Surrogate-model predictions

4H-silicon carbide (space group P6_3mc, hexagonal), chlorine at the carbon position neighboring the chromium interstitial by ML-HSE06 hybrid DFT (remark: shallow levels aren't counted) -> transition level (+5/+4) above Ev 0.03 eV
silicon, substitutional sulfur neighboring the chromium interstitial by ML-estimated HSE06 hybrid DFT (remark: shallow levels aren't counted) -> double donor level (+2/+1) above Ev 0.1 eV
gallium(III) nitride, silicon at the gallium position neighboring a gallium vacancy defect by estimated HSE06 hybrid DFT (remark: shallow levels aren't counted) -> donor level (+1/0) above Ev 0.96 eV
monoclinic zirconium oxide, zirconium divacancy by estimated HSE06 hybrid DFT (remark: shallow levels aren't counted) -> acceptor level (0/−1) above Ev 1.71 eV
zinc(II) oxide, carbon at the oxygen position neighboring gallium at the oxygen position by surrogate HSE06 hybrid DFT (remark: shallow levels aren't counted) -> acceptor level (0/−1) above Ev 2.31 eV
HfSiO4 (space group I41/amd), La on Si's site next to Sb on Si's site by ML-estimated HSE06 hybrid DFT (remark: shallow levels aren't counted) -> transition level (0/−2) above Ev 4.96 eV
monoclinic HfO2 (space group P21/c), Ba on Hf's site next to Sr on Hf's site by estimated HSE06 hybrid DFT (remark: shallow levels aren't counted) -> transition level (−2/−4) above Ev 2.27 eV
HZO (space group Pc, monoclinic), titanium at the hafnium position neighboring the carbon interstitial, an ordered alloy by surrogate HSE06 hybrid DFT (remark: shallow levels aren't counted) -> transition level (0/−2) above Ev 3.74 eV
zinc-blende SiGe, boron at the silicon position neighboring oxygen at the germanium position, an ordered alloy by surrogate HSE06 hybrid DFT (remark: shallow levels aren't counted) -> acceptor level (0/−1) above Ev 0.84 eV
alpha-quartz silicon dioxide, bromine at the oxygen position neighboring the fluorine interstitial by ML-HSE06 hybrid DFT (remark: shallow levels aren't counted) -> donor level (+1/0) above Ev 0.67 eV
hexagonal lanthanum(III) oxide, carbon at the oxygen position neighboring sulfur at the oxygen position by surrogate HSE06 hybrid DFT (remark: shallow levels aren't counted) -> donor level (+1/0) above Ev 3.09 eV
bixbyite In2O3 (space group Ia-3), F on O's site next to interstitial N by surrogate HSE06 hybrid DFT (remark: shallow levels aren't counted) -> triple donor level (+3/+2) above Ev 0.92 eV
beta-Si3N4 (space group P63/m), interstitial K next to interstitial Li by ML-estimated HSE06 hybrid DFT (remark: shallow levels aren't counted) -> transition level (0/−2) above Ev 5.55 eV